Estimates from a network trained on simulations for real and hypothetical materials (not calculations).

ML-r²SCAN+rVV10 predicts that KCsGa2I4 (P2/m) has an E_form of -1.0 eV atom⁻¹.

ML-r2SCAN meta-GGA predicts that Sc3GaN4 (P-43m) has an E_form of -1.5 eV atom⁻¹.

ML-HSE06 hybrid DFT gives FeIn2SiSe6 (P-4) an E_form of -0.6 eV atom⁻¹.

ML-HSEsol predicts that Pb2Ge3O8 (R-3m) has an E_form of -1.6 eV atom⁻¹.